Machine-learning estimates, not calculations

- wurtzite AlN in P63mc, Ba_Al-Ge_Al complex: ML-HSE06 neutral complex dissociation energy 4.39 eV
- CoSi2 in Fm-3m, W substituting Si and migrating via a Si vacancy, fluorite-type: ML-estimated r2SCAN migration enthalpy 2.35 eV
- orthorhombic NiSi, Ru_Si with a neighbouring V_Si: ML-r2SCAN migration barrier 1.81 eV
- rutile TiO2, Se on O's site next to interstitial Cl: ML-estimated HSE06 (remark: shallow levels aren't counted) transition level above valence band (+6/+5) 0.27 eV
- silicon, Si-site Ca with an adjacent Si vacancy [-1]: surrogate HSE06 migration barrier 2.19 eV
- cubic scandium sesquioxide, vanadium interstitial complexed with the Cr interstitial: surrogate HSE binding energy (positive if they attract) (Cr_i(+3) + vanadium_i(+3) → Cr_i–vanadium_i(+6)) -1.81 eV
- zinc-blende InP, Li_i-O_i complex: ML-HSE06 binding energy evaluated at the conduction band's bottom 0.28 eV
- polar orthorhombic HfO2, copper in place of one hafnium atom paired with a Ta_Hf substitution: ML-HSE06 charge-conserving binding energy for Cu_Hf(+1) + Ta_Hf(+1) → Cu_Hf–Ta_Hf(+2) 0.17 eV
- hexagonal La2O3, Mo on La's site next to interstitial Cr: ML-HSE06 binding energy (positive if they attract) (Mo_La(-2) + Cr_i(0) → Mo_La–Cr_i(-2)) 1.58 eV
- HfZrO4 in Pc, complex of P substituting for Hf and an O_i interstitial, an ordered alloy: ML-HSE06 (remark: shallow levels aren't counted) E(+2/+1) − E_VBM 0.85 eV
- diamond, Be interstitial paired with interstitial H: ML-predicted HSE06 (remark: shallow levels aren't counted) position of the +1/0 level above the VBM 2.42 eV
- rutile GeO2 in P42/mnm, complex of In on the Ge site and a K interstitial: ML-estimated HSE06 (remark: shallow levels aren't counted) ε(+1/0) − E_V 0.06 eV
- wurtzite GaN in P63mc, complex of the Ga interstitial and one Li atom in place of a host Ga atom at nearest-neighbour separation: ML-predicted HSE06 pair binding energy (Li_Ga(-2) + Ga_i(+3) → Li_Ga–Ga_i(+1)) 5.58 eV
- Cu2O in Pn-3m, nearest-neighbor pair of Si at a Cu site and Mo replacing a Cu atom: ML-HSE06 complex binding energy, Mo_Cu(0) + Si_Cu(0) → Mo_Cu–Si_Cu(0) 0.53 eV
- ZrO2, Ca in interstitial configuration with charge +2, tetragonal: ML-estimated r2SCAN migration barrier 2.03 eV
- zinc-blende BN, complex of a single Cu atom replacing B and Be occupying one B site at nearest-neighbour separation: ML-HSE06 energy released by the reaction Be_B(-1) + Cu_B(0) → Be_B–Cu_B(-1) 0.29 eV